ML-r²SCAN predicts that Mn3Cu3In2 (Pmmm) has a minimum plasma frequency of 3.7 eV.
ML-r2SCAN+rVV10 predicts that GeBr2 (Fd-3m) has an elastic modulus c12 of 15 GPa.
ML-r2SCAN+U and HSE06 predicts that colquiriite-type CrCaLiF₆ has an infrared intensity IIR of the strongest IR-active phonon of 920 km/mol.
ML-r²SCAN predicts that monoclinic NbRbCsS₃ (C2/m) has an electronic band gap at the r2SCAN level without SOC of 1.2 eV.